Machine-learning estimates, not calculations

Calculations on the nearest-neighbour configuration of F at a site normally held by O and the C-on-Zr substitution in HfZrO4 (space group Pc) (an ordered alloy) with ML-estimated HSE06 (remark: shallow levels aren't counted) yield a (-3/-5) level measured from the valence band maximum of 5.11 eV. With surrogate HSE06, we obtain for the 1NN complex of the Se_C substitutional defect with Ga occupying one Si site in 4H-SiC (remark: shallow levels aren't counted) a 0/-1 level, VBM-referenced of 3 eV. Calculations on the 1NN complex of a single Re atom replacing Cd with I substituting for Te in zinc-blende CdTe with ML-predicted HSE06 (remark: shallow levels aren't counted) yield a position of the +1/0 level above the VBM of 1.37 eV. With estimated HSE06, we obtain for the In_C-In_C pair in diamond (remark: shallow levels aren't counted) a (0/-1) level measured from the valence band maximum of 3.89 eV. With surrogate HSE06, we obtain for Mg on Si's site next to interstitial O in quartz (SiO2) (space group P3221) (remark: shallow levels aren't counted) a location of ε(0/-1) above the valence band edge of 2.66 eV. Calculations on C on O's site next to interstitial F in β-Ga2O3 with ML-predicted HSE06 (remark: shallow levels aren't counted) yield a ε(+1/0) above the valence band maximum of 2.76 eV. Calculations on the Na_i defect and Ge occupying one Al site side by side in wurtzite AlN (space group P63mc) with ML-predicted HSE06 (remark: shallow levels aren't counted) yield a +2/0 level, VBM-referenced of 3.94 eV. With ML-predicted HSE06, we obtain for the Y_Al-Cl_i complex in alpha-Al2O3 (remark: shallow levels aren't counted) a transition level above valence band (+3/+2) of 0 eV.